Surrogate-model predictions

surrogate r2SCAN+rVV10 run on Pm-3n Mo3Ga(100) on Pna21 MgGeN2(100) (remark: this method failed a lab check: work of separation) finished: ideal work of separation = 2.79 J/m2
surrogate r2SCAN+rVV10 run on Ta(110) with a FeNi3(111) overlayer finished: ideal work of separation = 5.06 J/m2